Estimated by a model fitted to DFT

## hexagonal La2O3 (space group P-3m1), complex of substitutional Si on the O site and interstitial Cl at nearest-neighbour separation
ML-HSE06 results
binding energy when E_F lies at the conduction band's bottom: 0.35 eV

## rutile TiO2 (space group P42/mnm), nearest-neighbour pair of substitutional Ti on the O site and C substituting for Ti
surrogate HSE06 results
energy lowering upon pairing, C_Ti(0) + Ti_O(0) → C_Ti–Ti_O(0): 2.68 eV